formula  space group  system  method  remark  result
LuAl3C3  Pnma  (011) surface  ML-r2SCAN+rVV10  -  ionization energy 4.1 eV
AuRhTb2  Fm-3m  -  ML-r²SCAN  -  modulus of rigidity 30 GPa
MgYLa3Ge3  P-31c  -  ML-r²SCAN  -  predicted energy band gap 0.0 eV
amorphous Te41Se31In20Sb8  -  -  ML-r2SCAN+rVV10  a learned potential made the glass  gravimetric density 5.6 g/cm^3
C32H26N2O2Se4  P1  -  ML-r2SCAN+rVV10  -  mh* 7 m_e
CrBi2Mo6AsPt3  P4mm  -  ML-r2SCAN+rVV10  -  modulus of rigidity 48 GPa
InAs–InAlAs (In content 12.5%) heterointerface, (001) orientation, at the in-plane lattice constant of GaSb  -  -  ML-HSE06 + spin-orbit coupling  this method failed a lab check  ΔEc (In0.125Al0.875As relative to InAs) 0.9 eV
Al5C3N(0001) covered by Be(0001), coincidence cell 2  -  -  ML-r2SCAN+rVV10  this method failed a lab check  work of separation per unit area 0.9 J m-2